Compound  Symmetry  Case  Method  Remark  Result
Y4PtTeS2  P2/m, no. 10  single Y ↔ Pt site swap, charge: 0  ML-r²SCAN  -  site-exchange energy for two neighboring atoms 4.82 eV
amorphous Hf0.8Al0.2O1.38N0.35 on monolayer MoS2  -  -  ML-r2SCAN with hybrid band edges  a learned potential made the glass; this method failed a lab check  conduction band discontinuity (insulator relative to the semiconductor) 2.07 eV
ZnLaAsTe (100) surface  Pmm2, no. 25  -  ML-r²SCAN  -  E_surf 0.55 J/m²
amorphous hafnium silicon scandium oxide (Hf0.53Si0.26Sc0.21O1.895)  -  -  ML-r2SCAN+rVV10  a learned potential made the glass  ρ 6.52 g/cm^3
Sb2Te3 monolayer supported on Zn(10-10)  -  -  ML-r2SCAN+rVV10 with HSE06 band edges  this method failed a lab check  n-type barrier height -0.15 eV
K2Ga2As2O7 (10-10) surface  P-3m1, no. 164  from the bulk band edges  ML-r²SCAN  -  ionization potential 5.56 eV
CuAg7Po4Te4  Pbca, no. 61  -  ML-PBEsol  -  bulk modulus B 53 GPa
Dy2PbS  P2/m, no. 10  -  ML-r2SCAN+rVV10  -  formation enthalpy -1.49 eV atom⁻¹
wurtzite BSb (10-10) surface  -  -  ML-RPBE  -  energy of adsorption of OH (GGA-RPBE) -0.62 eV
Y9Tm3Hf2In4Ge8  P-4m2, no. 115  -  ML-r²SCAN  -  shear modulus of elasticity 48.8 GPa
Be2SiC2  P63cm, no. 185  vanadium replacing C, under the most favorable growth conditions for the defect  ML-r2SCAN with HSE06 band edges  further charges may be stable  defect formation energy with EF halfway between the VBM and CBM 5.16 eV
MnV3In3GaCu18O32  P-1, no. 2  -  ML-r2SCAN+U  -  predicted VBM–CBM gap 0.34 eV
SiSSe2  P63/mmc, no. 194  -  ML-HSE06  -  formation enthalpy -0.32 eV atom⁻¹
Al0.5Ga0.5O1.09B0.27–4H-SiC interface  -  -  ML-r2SCAN with hybrid band edges  a learned potential made the glass; this method failed a lab check  conduction band discontinuity (insulator relative to the semiconductor) 0.07 eV
NaScB2O5  P-1  neutral O vacancy, O-rich  ML-HSE06  -  defect formation energy 6.02 eV
amorphous Ge28S53Se19  -  -  ML-r2SCAN+rVV10  a learned potential made the glass  E_form -0.21 eV atom⁻¹
amorphous Si24Sb7Te69  -  -  ML-r2SCAN+D3  a learned potential made the glass  E_form 0.02 eV atom⁻¹
Sc3ZnGa2 (110) surface  P4/mmm, no. 123  -  ML-r²SCAN  -  WF 3.89 eV
CaNb2O6  R3, no. 146  -  ML-r²SCAN  -  shear modulus of elasticity 51 GPa
SrCa3Al4B4O16  C2/c, no. 15  -  ML-r²SCAN  -  bulk modulus B 102 GPa
a-(Al0.42Ga0.33In0.25)2O3  -  -  ML-r2SCAN+rVV10  a learned potential made the glass  elastic modulus 124 GPa
Cd3CoSe4  P-43m, no. 215  -  ML-r2SCAN+rVV10  -  hole eff. mass 1.21 m₀
Mn4SnS5  R3m, no. 160  -  ML-r2SCANh  -  low-frequency dielectric constant 13.3
Sr5Y2Al17  P321, no. 150  -  ML-r²SCAN  -  predicted VBM–CBM gap 0.00 eV
Ac2N2Se  C2/c, no. 15  neutral N monovacancy (VN), under nitrogen-rich conditions  ML-r²SCAN  -  defect formation energy 1.26 eV
Mn2SbN3 (100) surface  Cmc21, no. 36  -  ML-RPBE  -  H adsorption energy (RPBE) -0.27 eV
CaBe3Sn4N8  Amm2, no. 38  -  ML-r²SCAN  -  formation enthalpy -0.43 eV atom⁻¹
SnVF4  P3m1, no. 156  -  ML-r2SCAN+U  -  electron effective mass 0.78 m₀
La3HoTmTi3Sn3Sb  I4/mmm, no. 139  neutral Sb monovacancy (VSb), under antimony-rich conditions  ML-r2SCAN+rVV10  -  defect formation energy 4.53 eV
B10H17N7O2  P-1  -  ML-HSE06  -  predicted VBM–CBM gap 5.90 eV
VB2 on InP(001)  -  -  ML-r2SCAN with HSE06 band edges  this method failed a lab check  n-type barrier height 0.29 eV
BaTeO4  Pnma, no. 62  -  ML-r²SCAN  -  isotope-pure κph at room temperature, averaged over directions (BTE, r2SCAN) 0.97 W/m-K